Within ML-DFT (r2SCAN), amorphous Si71Fe29 oxynitride with 33% N (remark: a learned potential made the glass) is found to have a formation energy of -2.08 eV/atom.